Approximate values from a learned model for real and hypothetical materials (not simulated directly):

When AgLa2SbO6 (P-421m) is calculated with ML-HSE, the static relative permittivity is 17.1.
When Sr6Hf2SiPt3O18 (C2/m) is calculated with ML-GGA-PBEsol, the static relative permittivity is 23.6.
When Y2Mg9Te3PtO22 (#64) is calculated with ML-r²SCAN, the static relative permittivity is 12.3.
We ran ML-r²SCAN on ZrSn2O6 (R3) and found that its static relative permittivity is 15.4.
When Zn2Ge2AsP3 (#5) is calculated with ML-r2SCAN and r2SCAN+rVV10, the static relative permittivity is 12.6.
We ran ML-r2SCAN and r2SCAN+rVV10 on Al(NO3)2F (R-3) and found that its static relative permittivity is 4.51.
When LaPa2BiTe8 (#198) is calculated with ML-r2SCAN and r2SCAN+rVV10, the static relative permittivity is 28.7.
When K3Na2Au3Hf4O12 (#12) is calculated with ML-r2SCAN0, the static relative permittivity is 11.3.